Predictions of a model fitted to DFT for real and hypothetical materials

interface between ReRu and a-HfO<sub>2</sub> by ML-DFT (r2SCAN) (remark: a learned potential made the glass) => unrelaxed work of separation 2.19 J/m²
Mn (P4132), dilute Ti solute by ML-DFT (r2SCAN) => heat of solution from its element -0.20 eV
RhLi<sub>2</sub>F<sub>6</sub> (P4<sub>2</sub>/mnm), interchange of one Li atom and one Rh atom, charge: 0 by ML-DFT (r2SCAN) => energy to exchange two nearby atoms 3.31 eV
PaSc<sub>2</sub>NCl<sub>2</sub>F<sub>6</sub> (P3m1) by ML-DFT (r2SCAN) => electron effective mass 20.4 m_e
Ir<sub>2</sub>Mg<sub>3</sub>O<sub>9</sub> (R-3c), Zr<sub>Mg</sub>, growth conditions giving the lowest defect formation energy by ML-r2SCAN with HSE06 band edges (remark: further charges may be stable) => formation energy with Fermi level in mid gap 0.91 eV
LiS<sub>4</sub>Zn<sub>8</sub> (I4/mmm) by ML-r2SCAN, quasi-harmonic to first order => mean linear thermal expansion at 300 K by r2SCAN 19.9 10⁻⁶/K
AlNb<sub>5</sub> (Cmmm) by ML-r2SCAN+rVV10 => formation energy -0.12 eV/atom
WNi<sub>4</sub> on top of Ge(001) by ML-DFT (r2SCAN) => interface energy 0.50 J/m²
Pb<sub>2</sub>Pt<sub>3</sub>V<sub>4</sub>ZrO<sub>22</sub> (R-3m) by ML-r2SCAN+U => bulk modulus 69 GPa
non-crystalline niobium zirconium bismuth oxide (Nb<sub>0.47</sub>Zr<sub>0.43</sub>Bi<sub>0.1</sub>O<sub>2.185</sub>) by ML-r2SCAN+rVV10 (remark: a learned potential made the glass) => formation energy -3.08 eV/atom
non-crystalline Si-Ge-Te (37 at.% Ge and 21 at.% Te, balance Si) by ML-r2SCAN+rVV10 (remark: a learned potential made the glass) => Young's modulus 66 GPa
Ba<sub>3</sub>Ge<sub>6</sub>O<sub>12</sub>N<sub>2</sub> (R-3), (11-20) surface plane by ML-DFT (r2SCAN) => ionization potential 5.56 eV